crystal & space group & case & functional & remark & result \\
\hline
Li19La15Ta4Se8 & Cmce, orthorhombic & - & ML-r²SCAN+rVV10 & - & ħω_p 1.44 eV \\
CsTlTePdS2 & P-1 & (010) surface & ML-r²SCAN+rVV10 & - & γ_surf 0.25 J/m2 \\
TaNbRuPt & Pmmm & - & ML-r2SCAN & - & predicted VBM–CBM gap 0.00 eV \\
Zn3(AsS4)2·2H2O & C2/c, monoclinic & - & ML-HSE06 & - & electronic contribution to the dielectric constant 4.14 \\
amorphous S82Cu18 oxynitride with 64% N & - & - & ML-r²SCAN with HSE06's shift & a learned potential made the glass; this method failed a lab check & predicted Tauc optical gap 2.96 eV \\
In2Tc2O7 & R-3 & at 300 K & ML-r2SCAN & - & isotope-pure lattice thermal conductivity (LTC) 3.21 W/(m K) \\
Hf2SnO6 & C2/c & - & ML-r2SCAN & - & electronic contribution to the dielectric constant 4.36 \\
Ho4Zr3O12 & P-1, triclinic & - & ML-r2SCAN & - & electron effective mass m* 2.64 m0 \\
Pb2SiS4 (lead thiosilicate) & P21/m, monoclinic & migration of the lead vacancy, ion charge: 2, path: the easiest & ML-HSE06 on a learned potential's paths & - & barrier height for migration 0.94 eV \\
Pr4NSe3Cl3 & P63mc, hexagonal & (10-10) facet, from the bulk band edges & ML-r2SCAN & 4f levels left out & ionization potential (IP) 5.86 eV \\
In6IBr5 & C2/m, monoclinic & - & ML-r²SCAN+rVV10 & - & hole effective mass 0.312 m0 \\
66.7Ga2O3–13.5In2O3–14.4SnO2–5.4ZnO glass (mol%) & - & - & ML-r²SCAN+rVV10 & a learned potential made the glass & density 5.69 g/cc \\